Estimates for ideal, clean interfaces

film of tetragonal TaP(101) on tetragonal CoSn2(100); estimated r²SCAN+rVV10; work per unit area to separate the interface into two free surfaces 1.91 J m-2
film of rhombohedral InF3(10-14) on hexagonal ZnO(11-20); estimated r²SCAN+rVV10; work per unit area to separate the interface into two free surfaces 1.31 J m-2
Fm-3m ZrN(100) on Fm-3m MgSe(100); estimated r²SCAN+rVV10 (remark: this method failed a lab check: work of separation); work per unit area to separate the interface into two free surfaces 0.82 J m-2
film of tetragonal BaNb7O9(001) on tetragonal Ba2ZrO4(110); estimated r²SCAN+rVV10 (remark: this method failed a lab check: work of separation); work per unit area to separate the interface into two free surfaces 1.01 J m-2
film of cubic Fe(100) on trigonal Ge2As2Te5(0001); estimated r²SCAN+rVV10 (remark: this method failed a lab check: work of separation); work per unit area to separate the interface into two free surfaces 2.08 J m-2
Pm-3m KTaO3(110) on Cmc21 Bi2GeO5(110); estimated r²SCAN+rVV10; work per unit area to separate the interface into two free surfaces 1.14 J m-2
R-3m Bi(01-12) on P-3m1 ZrSe2(0001); estimated r²SCAN+rVV10 (remark: this method failed a lab check: work of separation); work per unit area to separate the interface into two free surfaces 0.33 J m-2
Fm-3m Rb2Se(111) on Fdd2 PtF4(100); estimated r²SCAN+rVV10; work per unit area to separate the interface into two free surfaces 1.87 J m-2
film of CrB-type NiB(010) on trigonal BaZnO2(10-10); estimated r²SCAN+rVV10 (remark: this method failed a lab check: work of separation); work per unit area to separate the interface into two free surfaces 1.33 J m-2
film of fluorite-type NiSi2(111) on tetragonal Ta2Si(112); estimated r²SCAN+rVV10; work per unit area to separate the interface into two free surfaces 3.61 J m-2
film of tetragonal Ba2ZnN2(110) on orthorhombic MgB7(011); estimated r²SCAN+rVV10; work per unit area to separate the interface into two free surfaces 1.75 J m-2
Ir(111) bonded to Ti-ended Ti2SnC(0001) (211 MAX structure); estimated r²SCAN+rVV10 (remark: this method has passed no lab check, and failed one on pairs that react); reversible work per unit area to separate the interface into two free surfaces 6.08 J m-2
film of hexagonal Sc5Si3(0001) on orthorhombic Zr3AlN(001); estimated r²SCAN+rVV10; work per unit area to separate the interface into two free surfaces 2.68 J m-2
film of cubic MgAg(100) on fluorite-type PtIn2(111); estimated r²SCAN+rVV10; work per unit area to separate the interface into two free surfaces 1.62 J m-2
film of orthorhombic Pt3Ge2(101) on cubic Sr3SnO(100); estimated r²SCAN+rVV10; work per unit area to separate the interface into two free surfaces 1.98 J m-2
film of cubic Li2AgSb(110) on perovskite LaRhO3(001); estimated r²SCAN+rVV10; work per unit area to separate the interface into two free surfaces 1.68 J m-2